Crystal & Space group & Functional & Shear modulus [GPa] \\
\hline
holmium nickel borocarbide & I4/mmm, No. 139 & ML-r2SCAN & 82 \\